Machine-learning estimates, not calculations

| compound | symmetry | system | theory | remark | result |
|---|---|---|---|---|---|
| GaN | - | Mn–Mn defect pair (Mn_{Ga}–Mn_{Ga}) | estimated DFT-HSE06 | - | binding energy Eb (Fermi energy at mid-gap, positive = bound) 0.56 eV |
| InP | - | B–Ti defect pair (B_{In}–Ti_{In}) | surrogate DFT-HSE06 | - | binding energy Eb (neutral defects, positive = bound) -0.02 eV |
| c-In2O3 | - | C–K defect pair (C_{In}–K_{In}) | ML-DFT-HSE06 | shallow levels aren't counted | charge-state transition level (+3/+2) under the CBM 2.57 eV |
| baddeleyite-type HfO2 | - | B–Mn defect pair (B_{Hf}–Mn_{Hf}) | surrogate DFT-HSE06 | - | binding energy Eb (neutral defects, positive = bound) 0.99 eV |
| h-BN | P63/mmc | As on N's site next to interstitial C | ML-estimated DFT-HSE06 | - | binding energy Eb ((As_{N}-C_{i})[+2] formed from As_{N}[+1] + C_{i}[+1], positive = bound) 1.53 eV |
| θ-Al2O3 | C2/m | Ga–W defect pair (Ga_{Al}–W_{Al}) | estimated DFT-HSE06 | - | binding energy Eb ((Ga_{Al}-W_{Al})[+2] formed from Ga_{Al}[0] + W_{Al}[+2], positive = bound) -0.08 eV |
| beta-Ga2O3 | C2/m | O on Ga's site next to interstitial Li | ML-predicted DFT-HSE06 | shallow levels aren't counted | charge-state transition level (+1/0) referenced to the VBM 2.34 eV |
| 4H-SiC | - | O–Sn defect pair (O_{C}–Sn_{Si}) | ML-DFT-HSE06 | shallow levels aren't counted | charge-state transition level (+2/+1) under the CBM 1.41 eV |
| AlN | - | Mn–O defect pair (Mn_{Al}–O_{N}) | ML-estimated DFT-HSE06 | - | binding energy Eb ((Mn_{Al}-O_{N})[+1] formed from Mn_{Al}[0] + O_{N}[+1], positive = bound) 0.35 eV |
| Si | - | Be–Cr defect pair (Be_{Si}–Cr_{i}) | surrogate DFT-HSE06 | - | binding energy Eb ((Be_{Si}-Cr_{i})[-1] formed from Be_{Si}[-2] + Cr_{i}[+1], positive = bound) 1.13 eV |
| TiN | Fm-3m | S migration by the vacancy mechanism, rock-salt, on Ti's site, paired with a vacancy of Ti | ML-estimated DFT-r2SCAN | - | migration barrier 3.94 eV |
| beta-Si3N4 | - | Ta–H defect pair (Ta_{Si}–H_{i}) | ML-predicted DFT-HSE06 | - | binding energy Eb ((Ta_{Si}-H_{i})[+2] formed from Ta_{Si}[+1] + H_{i}[+1], positive = bound) -0.51 eV |
| Cu2O | Pn-3m | Ag on Cu's site next to Mg on Cu's site | ML-DFT-HSE06 | shallow levels aren't counted | charge-state transition level (0/-1) under the CBM 0.11 eV |
| tetragonal ZrO2 | - | V_{O}-mediated S_{O} diffusion, charge state +2 | estimated DFT-HSE06 | - | migration barrier 1.55 eV |
| rhombohedral YOF | - | B_{i} migration, charge state +1 | estimated DFT-HSE06 | - | migration barrier 1.02 eV |
| α-quartz SiO2 | P3221 | F on O's site next to interstitial Na | estimated DFT-HSE06 | shallow levels aren't counted | charge-state transition level (0/-2) referenced to the VBM 7.59 eV |